tetragonal SnO2 (100) on a tetragonal CuInS2 (103) substrate was studied in ML-r2SCAN+rVV10 with HSE06 band edges, where its valence offset (film less substrate) equals -2.58 eV.
Within ML-r2SCAN+rVV10 with HSE06 band edges, tetragonal SnF4 (001) on a tetragonal PbTiO3 (100) substrate is found to have a valence offset (film less substrate) of -5.19 eV.
Within ML-r2SCAN+rVV10 with HSE06 band edges, hexagonal ZnO (10-10) on an orthorhombic Bi2TeO6 (010) substrate is found to have a valence offset (film less substrate) of 0.29 eV.
fluorite-type HgF2 (111) on a monoclinic BiVO4 (010) substrate was studied in ML-r2SCAN+rVV10 with HSE06 band edges, where its valence offset (film less substrate) equals -1.28 eV.
cubic BP (110) on a cubic Cs2PtCl6 (110) substrate was studied in ML-r2SCAN+rVV10 with HSE06 band edges, where its valence offset (film less substrate) equals 1.54 eV.
trigonal MgO2H2 (0001) on a cubic InP (100) substrate, lattice match 2 was studied in ML-r2SCAN+rVV10 with HSE06 band edges, where its valence offset (film less substrate) equals -2.96 eV.
ferroelectric orthorhombic HfO2 (110) on an orthorhombic TlI (001) substrate was studied in ML-r2SCAN+rVV10 with HSE06 band edges, where its valence offset (film less substrate) equals -1.97 eV.
Within ML-r2SCAN+rVV10 with HSE06 band edges, cubic MgSe (100) on a mullite-type Bi2Al4O9 (100) substrate, lattice match 2 is found to have a valence offset (film less substrate) of 0.45 eV.
Within ML-r2SCAN+rVV10 with HSE06 band edges, orthorhombic Y3TaO7 (010) on a tetragonal BaTiO3 (100) substrate is found to have a valence offset (film less substrate) of 0.51 eV.
Within ML-r2SCAN+rVV10 with HSE06 band edges, trigonal Si3N4 (10-10) on an orthorhombic ScAlN2 (110) [wurtzite (10-10)] substrate is found to have a valence offset (film less substrate) of 0.12 eV.
Within ML-r2SCAN+rVV10 with HSE06 band edges, tetragonal ZnCN2 (110) on an orthorhombic InOF (011) substrate is found to have a valence offset (film less substrate) of 1.34 eV.
cubic ZnS (110) on a cubic AlAs (110) substrate was studied in ML-r2SCAN+rVV10 with HSE06 band edges, where its valence offset (film less substrate) equals -1.20 eV.